Surrogate-model predictions

ML-r²SCAN+rVV10 run on TiAl(101) on a ZnF2(110) substrate (remark: this method failed a lab check: a work of adhesion's change between two substrates) finished: separation work = 1.17 J/m^2
ML-r²SCAN+rVV10 run on Cmmm Nb5B6(010) on Pm-3m SrTiO3(110) (remark: this method failed a lab check: work of separation) finished: ideal work of separation (W_sep) = 2.49 J/m^2
ML-r²SCAN+rVV10 run on I4/mcm Co2B(110)/Fm-3m LaSe(100) stack finished: ideal work of separation (W_sep) = 2.45 J/m^2
ML-r²SCAN+rVV10 run on Pm-3m Cu3Au(111) on Pnma GdGaO3(110) (remark: this method failed a lab check: work of separation) finished: ideal work of separation (W_sep) = 1.28 J/m^2
ML-r²SCAN+rVV10 run on Fm-3m Rh(110)/P4_2/mnm Ti2N(110) stack finished: ideal work of separation (W_sep) = 6.39 J/m^2
ML-r²SCAN+rVV10 run on P6/mmm VB2(10-11)/Fm-3m Au(110) stack finished: ideal work of separation (W_sep) = 2.6 J/m^2
ML-r²SCAN+rVV10 run on C2/m Pt3Si(11-1) on P213 RhSi(111) finished: ideal work of separation (W_sep) = 3.6 J/m^2
ML-r²SCAN+rVV10 run on Fm-3m ScAs(100)/F-43m GaAs(100) stack (remark: this method failed a lab check: work of separation) finished: ideal work of separation (W_sep) = 1.39 J/m^2
ML-r²SCAN+rVV10 run on Pm-3m Cu3Au(100)/Fm-3m HfC(100) stack finished: ideal work of separation (W_sep) = 2.64 J/m^2
ML-r²SCAN+rVV10 run on P4/nmm TaMoN(001)/Immm CsO(011) stack (remark: this method failed a lab check: work of separation) finished: ideal work of separation (W_sep) = 0.41 J/m^2
ML-r²SCAN+rVV10 run on Pm-3m HoMg(100)/Pm-3m KHgF3(110) stack (remark: this method failed a lab check: work of separation) finished: ideal work of separation (W_sep) = 5.18 J/m^2
ML-r²SCAN+rVV10 run on P4/mmm FePd(101)/P6/mmm SrPd5(10-10) stack finished: ideal work of separation (W_sep) = 3.31 J/m^2